{"compound": "a-Hf0.71Al0.24Si0.05Ox", "method": "ML-r2SCAN with HSE06's shift", "remark": "a learned potential made the glass; this method failed a lab check", "estimated Tauc optical gap [eV]": 5.63}
{"compound": "amorphous Mo49Ta35Al16 oxide", "method": "ML-r2SCAN with HSE06's shift", "remark": "a learned potential made the glass; this method failed a lab check", "estimated Tauc optical gap [eV]": 4.12}
{"compound": "a-Si0.6Ge0.19Ti0.12Ba0.09Ox", "method": "ML-r2SCAN with HSE06's shift", "remark": "a learned potential made the glass; this method failed a lab check", "estimated Tauc optical gap [eV]": 4.88}
{"compound": "a-Ge–As–Te (49 at.% Ge, 24 at.% As and 27 at.% Te)", "method": "ML-r2SCAN with HSE06's shift", "remark": "a learned potential made the glass; this method failed a lab check", "estimated Tauc optical gap [eV]": 0.36}
{"compound": "amorphous Si80N20 oxide", "method": "ML-r2SCAN with HSE06's shift", "remark": "a learned potential made the glass; this method failed a lab check", "estimated Tauc optical gap [eV]": 6.01}
{"compound": "amorphous Si59B28Ni13 oxynitride with 30% N", "method": "ML-r2SCAN with HSE06's shift", "remark": "a learned potential made the glass; this method failed a lab check", "estimated Tauc optical gap [eV]": 4.58}
{"compound": "amorphous Y43Si37Al20 oxide", "method": "ML-r2SCAN with HSE06's shift", "remark": "a learned potential made the glass; this method failed a lab check", "estimated Tauc optical gap [eV]": 6.20}
{"compound": "a-Si0.41Sr0.38Zr0.21Ox", "method": "ML-r2SCAN with HSE06's shift", "remark": "a learned potential made the glass; this method failed a lab check", "estimated Tauc optical gap [eV]": 5.69}
{"compound": "a-Sr-O-N (N/(N+O) = 0.2)", "method": "ML-r2SCAN with HSE06's shift", "remark": "a learned potential made the glass; this method failed a lab check", "estimated Tauc optical gap [eV]": 2.44}
{"compound": "a-Zr–Hf–Sb–Se (21 at.% Zr, 18 at.% Hf, 32 at.% Sb and 29 at.% Se)", "method": "ML-r2SCAN with HSE06's shift", "remark": "a learned potential made the glass; this method failed a lab check", "estimated Tauc optical gap [eV]": 1.71}
{"compound": "a-B0.45Mg0.3Si0.18P0.07Ox", "method": "ML-r2SCAN with HSE06's shift", "remark": "a learned potential made the glass; this method failed a lab check", "estimated Tauc optical gap [eV]": 6.96}
{"compound": "amorphous Ta70Hf20Si10 oxide", "method": "ML-r2SCAN with HSE06's shift", "remark": "a learned potential made the glass; this method failed a lab check", "estimated Tauc optical gap [eV]": 4.80}
{"compound": "a-La-Zr-Hf-O-N (cation ratio La:Zr:Hf = 40:35:25, N/(N+O) = 0.64)", "method": "ML-r2SCAN with HSE06's shift", "remark": "a learned potential made the glass; this method failed a lab check", "estimated Tauc optical gap [eV]": 2.85}
{"compound": "a-Ge–As–Sb–S (30 at.% Ge, 9 at.% As, 7 at.% Sb and 54 at.% S)", "method": "ML-r2SCAN with HSE06's shift", "remark": "a learned potential made the glass; this method failed a lab check", "estimated Tauc optical gap [eV]": 1.53}
{"compound": "a-Si-Al-Ca-O-N (cation ratio Si:Al:Ca = 44:33:23, N/(N+O) = 0.68)", "method": "ML-r2SCAN with HSE06's shift", "remark": "a learned potential made the glass; this method failed a lab check", "estimated Tauc optical gap [eV]": 4.52}
{"compound": "a-SiTaWOx (Si:Ta:W = 79:17:4)", "method": "ML-r2SCAN with HSE06's shift", "remark": "a learned potential made the glass; this method failed a lab check", "estimated Tauc optical gap [eV]": 5.25}
{"compound": "a-Zr-Al-Ca-O-N (cation ratio Zr:Al:Ca = 57:38:5, N/(N+O) = 0.58)", "method": "ML-r2SCAN with HSE06's shift", "remark": "a learned potential made the glass; this method failed a lab check", "estimated Tauc optical gap [eV]": 3.20}
{"compound": "amorphous Ti46Hf31Y23 oxide", "method": "ML-r2SCAN with HSE06's shift", "remark": "a learned potential made the glass; this method failed a lab check", "estimated Tauc optical gap [eV]": 4.30}
{"compound": "a-Hf0.44Al0.27Ta0.22La0.07Ox", "method": "ML-r2SCAN with HSE06's shift", "remark": "a learned potential made the glass; this method failed a lab check", "estimated Tauc optical gap [eV]": 5.07}
{"compound": "a-Si-Al-O-N (cation ratio Si:Al = 79:21, N/(N+O) = 0.2)", "method": "ML-r2SCAN with HSE06's shift", "remark": "a learned potential made the glass; this method failed a lab check", "estimated Tauc optical gap [eV]": 5.90}
{"compound": "amorphous Ti60Ta40 oxide", "method": "ML-r2SCAN with HSE06's shift", "remark": "a learned potential made the glass; this method failed a lab check", "estimated Tauc optical gap [eV]": 4.17}
{"compound": "amorphous Ta65Si26Hf9 oxide", "method": "ML-r2SCAN with HSE06's shift", "remark": "a learned potential made the glass; this method failed a lab check", "estimated Tauc optical gap [eV]": 4.89}
{"compound": "amorphous strontium zinc oxide (Zn/(Sr+Zn) = 0.37)", "method": "ML-r2SCAN with HSE06's shift", "remark": "a learned potential made the glass; this method failed a lab check", "estimated Tauc optical gap [eV]": 3.20}
{"compound": "a-Hf-Y-Al-O-N (cation ratio Hf:Y:Al = 60:28:12, N/(N+O) = 0.5)", "method": "ML-r2SCAN with HSE06's shift", "remark": "a learned potential made the glass; this method failed a lab check", "estimated Tauc optical gap [eV]": 3.34}